Estimates, from a fitted model

For each compound: ML-estimated room-temperature thermal conductivity [W m⁻¹ K⁻¹]; ML-estimated formation enthalpy [eV/atom]; ML-estimated volume per atom [Å³/atom]; ML-estimated Debye characteristic temperature [K]; ML-estimated shear modulus [GPa]
K0.99Rb0.01SmF4 3.0, -4.0, 15.47, 316, 25.8
diopside-type CaMgGe2O6 5.5, -2.6, 11.78, 514, 60
TiSbPd 3.1, -0.64, 18.35, 255, 38.5
RbLu(WO4)2 2.7, -2.7, 13.30, 292, 38.3
MgAg0.893Cu0.057Sb 3.6, -0.27, 22.5, 222, 23.2
SnCl4 (C2/c) 1.2, -1.1, 31.6, 135, 4.61
NaCaP 3.5, -1.0, 23.4, 409, 30.8
Sr3Ga2As4 1.5, -1.0, 26.7, 259, 28.3
TmPSi 17, -1.0, 19.44, 376, 63
LaTlS2 1.2, -1.7, 28.5, 195, 21.0
CuTeSbCl2 0.8, -0.57, 25.6, 190, 14.4
H4AsIO4 1.6, -1.0, 13.70, 227, 10.0
Ge4Co2O11 7.1, -1.8, 11.09, 502, 65
GaSe0.12Te0.88 4.3, -0.56, 29.2, 186, 16.6
Nd6NbCo9H9O25 2.0, -2.1, 10.67, 412, 45.3
CuYbO2 5.6, -2.5, 14.69, 309, 38.6
Ca5Ga2Sb6 (Pbam) 1.4, -0.9, 29.0, 244, 25.4
Te0.95Se0.05 1.3, -0.02, 33.5, 152, 15.4
P2S3 2.9, -0.25, 23.1, 226, 11.0
Yb3Ga5O12 5.9, -2.9, 11.39, 507, 84
Zn0.57Mg0.43Se 3.9, -1.1, 24.0, 261, 21.8
NaCdSb 1.1, -0.38, 27.0, 179, 13.5
Sm2Ge2O7 2.6, -2.9, 13.20, 439, 57
Yb5In3O12 6.0, -3.1, 13.60, 401, 65
BaGa2SiSe6 0.65, -1.1, 26.1, 220, 20.0
YAuSb 1.9, -0.9, 23.6, 234, 39.7
YV0.96P0.04O4 9, -3.2, 13.26, 476, 52
BeAl1.99Cr0.01O4 31, -3.4, 8.13, 1050, 162
CsSb5Te2Se6 0.50, -0.36, 30.6, 164, 14.5
Sr2ZnAs2 1.5, -1.0, 27.1, 272, 29.1
Zn0.48Mg0.52Se 4.9, -1.2, 24.3, 263, 21.0
YSbMo 6.7, -0.62, 22.2, 288, 53